ML-r2SCAN with HSE06 band edges gives ScB₂ on top of 3C-SiC(110) (remark: this method failed a lab check) an electron barrier height of 0.7 eV.
ML-r2SCAN with HSE06 band edges gives Sb on top of H-terminated diamond(100) (remark: this method failed a lab check) an electron barrier height of 4.9 eV.
ML-r2SCAN with HSE06 band edges predicts that HfGe on top of GaN(0001̄) (remark: this method failed a lab check) has an electron barrier height of 0.7 eV.
ML-r2SCAN with HSE06 band edges gives HfSi2 on Ga2AsP(110) (remark: this method failed a lab check) an electron barrier height of 1.0 eV.
ML-r2SCAN with HSE06 band edges predicts that MgAg on GaN(10-10) (remark: this method failed a lab check) has an electron barrier height of 1.2 eV.
ML-r2SCAN with HSE06 band edges predicts that PtAl₂ on top of In₂AsP(110) (remark: this method failed a lab check) has an electron barrier height of -0.1 eV.
ML-r2SCAN with HSE06 band edges predicts that W₂B on top of c-BN(110) (remark: this method failed a lab check) has an electron barrier height of 3.0 eV.
ML-r2SCAN with HSE06 band edges predicts that Sc₅Si₃ on top of Si(100), with Te segregation (remark: this method failed a lab check) has an electron barrier height of 0.2 eV.
ML-r2SCAN with HSE06 band edges predicts that FeNi on Si(111), with segregated C (remark: this method failed a lab check) has an electron barrier height of 0.6 eV.
ML-r2SCAN with HSE06 band edges predicts that LaPd₅ on top of InP(100) (remark: this method failed a lab check) has an electron barrier height of 0.3 eV.
ML-r2SCAN with HSE06 band edges gives Au₂Ga on top of AlGaN₂(101̄0) (remark: this method failed a lab check) an electron barrier height of 1.8 eV.
ML-r2SCAN with HSE06 band edges gives YH₂ on top of BeTe(110) (remark: this method failed a lab check) an electron barrier height of 1.2 eV.
ML-r2SCAN with HSE06 band edges predicts that Sc₅Sn₃ on top of InP(100) (remark: this method failed a lab check) has an electron barrier height of 0.2 eV.
ML-r2SCAN with HSE06 band edges gives VIr on top of InAlP₂(001) (remark: this method failed a lab check) an electron barrier height of 1.0 eV.
ML-r2SCAN with HSE06 band edges gives HfMo₂ on top of Ga₂AsP(001) (remark: this method failed a lab check) an electron barrier height of 0.9 eV.
ML-r2SCAN with HSE06 band edges predicts that ZrZn on top of SiGe(100) (remark: this method failed a lab check) has an electron barrier height of 0.5 eV.